Values estimated by a neural network for known or invented materials

Compound & Symmetry & Theory & Hole mass [m_0] \\
\hline
K2TiO3 & Pnma & ML-r2SCAN meta-GGA & 5.4 \\